Machine-learning estimates (not simulated directly).

TiIr/GaP (100) Schottky contact
functional: ML-r²SCAN
interfacial energy: 0.65 J/m²

junction between GaAs<sub>1−x</sub>Sb<sub>x</sub> (x = 0.1875) and Si<sub>1−x</sub>Ge<sub>x</sub> (x = 0.5625), coherently strained to (001)-oriented AlP<sub>0.75</sub>Sb<sub>0.25</sub>
functional: ML-HSE06+SOC
remark: this method failed a lab check
conduction band offset of Si<sub>0.4375</sub>Ge<sub>0.5625</sub> with respect to GaAs<sub>0.8125</sub>Sb<sub>0.1875</sub>: -0.12 eV

monolayer PtTe<sub>2</sub> on a Sc (10-10) electrode
functional: ML-r2SCAN+rVV10
unrelaxed work of adhesion: 3.46 J/m²

BiTl<sub>3</sub>Sb<sub>2</sub>Te<sub>6</sub> (space group P-1)
functional: ML-r2SCAN+rVV10
electron band mass: 0.163 m0

monolayer ZrS<sub>2</sub> on an IrO<sub>2</sub> (110) electrode
functional: ML-r2SCAN+rVV10
unrelaxed work of adhesion: 0.37 J/m²

Sr4Sn3TiO12 (space group P-1), (001) surface
functional: ML-r²SCAN
γ<sub>surf</sub>: 1.26 J/m²

Sb (antimony) (space group R-3m), dilute Ge solute
functional: ML-r2SCAN+rVV10
dissolution energy from the elemental solute: 0.27 eV

GaSc<sub>4</sub>YN<sub>6</sub> (space group Pm)
functional: ML-G0W0 with spin-orbit coupling
predicted bandgap energy: 1.64 eV

IrSn<sub>4</sub>CuSc<sub>6</sub>Y<sub>6</sub> (space group P-1), (01-1) face
functional: ML-r²SCAN
γ<sub>surf</sub>: 1.19 J/m²

Mg2PtNpO8 (space group Cmmm), (311) surface
functional: ML-r²SCAN
work function: 6.55 eV

Mo<sub>3</sub>Mn<sub>2</sub>MgO<sub>12</sub> (space group P4bm)
functional: ML-r2SCAN+U
electron band mass: 7.1 m0

amorphous Al41Y33Ti21B5 oxynitride with 15% N
functional: ML-r2SCAN+rVV10
remark: a learned potential made the glass
Young's modulus E: 125 GPa